Estimates, from a fitted model

Columns: ML-estimated Poisson's ratio; ML-estimated thermal conductivity [W/(cm K)]; ML-estimated melting temperature [K]
As4 Cs1 Eu1 O12, 0.27 0.029 1200
InZn2, 0.35 0.9 580
hexagonal Bi2 Mn3 Pd3 S1 (P$\bar{6}$2m), 0.38 0.071 1100
Zr$_{2}$Ni$_{0.95}$Pd$_{0.295}$Si$_{2.655}$, 0.25 0.09 2000
Lu$_{0.8}$Gd$_{0.2}$, 0.24 0.10 1700
Fe2 Ni1 P1, 0.31 0.09 1400
Mo5 O2 P1, 0.33 0.11 1900
La$_{1.9}$Tb$_{0.1}$O$_{3}$, 0.33 0.026 2400